# Neural-network predictions for real and hypothetical materials (not simulated directly)

* tetragonal Ti5Se4(100)/trigonal SiO2(01-11) stack: ML-r²SCAN+rVV10 with HSE06 band edges (remark: this method failed a lab check) n-type Schottky barrier height 2.80 eV
* cubic Ir(100)/cubic BaO(100) stack: ML-r²SCAN+rVV10 with HSE06 band edges (remark: this method failed a lab check) n-type Schottky barrier height 1.16 eV
* hexagonal NiSb(0001)/cubic NaBr(100) stack: ML-r²SCAN+rVV10 with HSE06 band edges (remark: this method failed a lab check) n-type Schottky barrier height 1.50 eV
* cubic MgPd(110)/monoclinic BiScO3(010) stack: ML-r²SCAN+rVV10 with HSE06 band edges (remark: this method failed a lab check) n-type Schottky barrier height 0.58 eV
* hexagonal SrPd5(10-10)/trirutile Bi2MgO6(101) stack: ML-r²SCAN+rVV10 with HSE06 band edges (remark: this method failed a lab check) n-type Schottky barrier height -0.97 eV
* trigonal Ta2C(10-10)/rhombohedral Ga2O3(0001) stack: ML-r²SCAN+rVV10 with HSE06 band edges (remark: this method failed a lab check) n-type Schottky barrier height 0.39 eV
* orthorhombic AuSn4(001)/cubic BAs(110) stack: ML-r²SCAN+rVV10 with HSE06 band edges (remark: this method failed a lab check) n-type Schottky barrier height 1.52 eV
* tetragonal WSi2(001)/zircon-type HfSiO4(110) stack: ML-r²SCAN+rVV10 with HSE06 band edges (remark: this method failed a lab check) n-type Schottky barrier height 2.00 eV
* P-6m2 NbN(10-10) on I-42m Cu2CdSnS4(001): ML-r²SCAN+rVV10 with HSE06 band edges (remark: this method failed a lab check) n-type Schottky barrier height 0.67 eV
* Pnma PtSi(100) on Fm-3m K2Te(111): ML-r²SCAN+rVV10 with HSE06 band edges (remark: this method failed a lab check) n-type Schottky barrier height 0.99 eV
* Fm-3m TaN(100) on Fm-3m CrN(100): ML-r²SCAN+rVV10 with HSE06 band edges (remark: this method failed a lab check) n-type Schottky barrier height 0.34 eV
* tetragonal CoPt(001)/orthorhombic In4Te3(010) stack: ML-r²SCAN+rVV10 with HSE06 band edges (remark: this method failed a lab check) n-type Schottky barrier height 0.17 eV
* cubic SrTl(100)/tetragonal WO3(001) stack: ML-r²SCAN+rVV10 with HSE06 band edges (remark: this method failed a lab check) n-type Schottky barrier height -0.99 eV
* P-6m2 WN(0001) on R-3m BaGeF6(11-20): ML-r²SCAN+rVV10 with HSE06 band edges (remark: this method failed a lab check) n-type Schottky barrier height 1.81 eV
* α-Al(100)/tetragonal PbTiO3(100) stack: ML-r²SCAN+rVV10 with HSE06 band edges (remark: this method failed a lab check) n-type Schottky barrier height 0.26 eV
* cubic PrB6(111)/monazite-type LaVO4(001) stack: ML-r²SCAN+rVV10 with HSE06 band edges (remark: this method failed a lab check; 4f levels left out) n-type Schottky barrier height 0.65 eV
* cubic Ni3Ge(100)/rhombohedral LaSb5O12(10-14) stack: ML-r²SCAN+rVV10 with HSE06 band edges (remark: this method failed a lab check) n-type Schottky barrier height 1.65 eV
* cubic LaZn(111)/rhombohedral Sb2Te2Se(0001) stack: ML-r²SCAN+rVV10 with HSE06 band edges (remark: this method failed a lab check) n-type Schottky barrier height -0.18 eV
* hexagonal Nb4AlC3(0001)/cubic BN(111)B stack: ML-r²SCAN+rVV10 with HSE06 band edges (remark: this method failed a lab check) n-type Schottky barrier height 3.16 eV
* cubic YMg(110)/tetragonal CsAgO(110) stack: ML-r²SCAN+rVV10 with HSE06 band edges (remark: this method failed a lab check) n-type Schottky barrier height 0.24 eV
* Fm-3m Ag(111) on P63/mmc Na3Sb(0001): ML-r²SCAN+rVV10 with HSE06 band edges (remark: this method failed a lab check) n-type Schottky barrier height -0.02 eV
* tetragonal Y2BiO2(101)/monoclinic Al2O3(100) stack: ML-r²SCAN+rVV10 with HSE06 band edges (remark: this method failed a lab check) n-type Schottky barrier height 1.91 eV
* P63/mmc Ti(0001) on P-43m Cu3VS4(110): ML-r²SCAN+rVV10 with HSE06 band edges (remark: this method failed a lab check) n-type Schottky barrier height 0.55 eV
* monoclinic TaTe2(20-1)/rock-salt CdO(100) stack: ML-r²SCAN+rVV10 with HSE06 band edges (remark: this method failed a lab check) n-type Schottky barrier height -0.10 eV
* hexagonal Re(10-11)/cubic CdS(110) stack, coincidence cell 2: ML-r²SCAN+rVV10 with HSE06 band edges (remark: this method failed a lab check) n-type Schottky barrier height -0.21 eV
* hexagonal WC(10-11)/antifluorite Na2Te(111) stack: ML-r²SCAN+rVV10 with HSE06 band edges (remark: this method failed a lab check) n-type Schottky barrier height 0.19 eV
* orthorhombic Ag3Sn(100)/monoclinic SrGa4O7(110) stack: ML-r²SCAN+rVV10 with HSE06 band edges (remark: this method failed a lab check) n-type Schottky barrier height 1.14 eV
* P4/mmm FePt(101) on Cmcm SnSe(010): ML-r²SCAN+rVV10 with HSE06 band edges (remark: this method failed a lab check) n-type Schottky barrier height 0.00 eV
* tetragonal Hf2Ge(101)/α-BaCu2S2(001) stack, coincidence cell 2: ML-r²SCAN+rVV10 with HSE06 band edges (remark: this method failed a lab check) n-type Schottky barrier height 1.13 eV
* rhombohedral Ni3Se2(10-11)/tetragonal ZnGa2S4(100) stack: ML-r²SCAN+rVV10 with HSE06 band edges (remark: this method failed a lab check) n-type Schottky barrier height 1.37 eV
* Pm-3n Nb3Te(110) on P-4m2 Ga2AsP(001) [zincblende (100)]: ML-r²SCAN+rVV10 with HSE06 band edges (remark: this method failed a lab check) n-type Schottky barrier height 1.08 eV
* cubic SrTl(110)/cubic GaP(110) stack: ML-r²SCAN+rVV10 with HSE06 band edges (remark: this method failed a lab check) n-type Schottky barrier height 1.26 eV